Estimates for ideal, clean interfaces

* Fd-3m TiW(110) [bcc (110)]/Cmcm NbB(001) interface: ML-r²SCAN+rVV10 separation work 4.81 J m-2
* Au(001)/BaWO4(001) (scheelite structure) stack: ML-r²SCAN+rVV10 (remark: this method failed a lab check: a work of adhesion's change between two substrates) ideal work of separation (W_sep) 0.54 J m-2
* C2/m ZnV2O6(10-1)/R-3m NaN3(11-20) interface: ML-r²SCAN+rVV10 separation work 0.53 J m-2
* I4/mmm WSi2(101)/C2/m Ga2O3(100) interface: ML-r²SCAN+rVV10 (remark: this method failed a lab check: work of separation) separation work 0.83 J m-2
* P63mc CdSe(11-20)/Fm-3m BaS(100) interface: ML-r²SCAN+rVV10 separation work 0.4 J m-2
* C2/m CuAl(001)/F-43m TiNiSn(110) interface: ML-r²SCAN+rVV10 (remark: this method failed a lab check: work of separation) separation work 2.83 J m-2
* Pt(111) on TaN(11−20) (ε-TaN structure): ML-r²SCAN+rVV10 (remark: this method has passed no lab check, and failed one on pairs that react) ideal work of separation (W_sep) 2.22 J m-2
* C2/c Ba2ZnO3(001) on Cc Cu2GeSe3(010): ML-r²SCAN+rVV10 separation work 0.93 J m-2
* P4132 Nb3Al2C(110) on Pm-3m LiTl(110): ML-r²SCAN+rVV10 separation work 1.93 J m-2
* I4/mmm Hf3Te2(001)/Pnma Ni2Ge(100) interface: ML-r²SCAN+rVV10 separation work 1.08 J m-2
* Sc(0001)/TaSi2(10−11) (C40 structure) stack: ML-r²SCAN+rVV10 (remark: this method has passed no lab check, and failed one on pairs that react) ideal work of separation (W_sep) 3.32 J m-2
* P6/mmm TaB2(0001)/Pm-3m YbHg(100) interface: ML-r²SCAN+rVV10 separation work 3.4 J m-2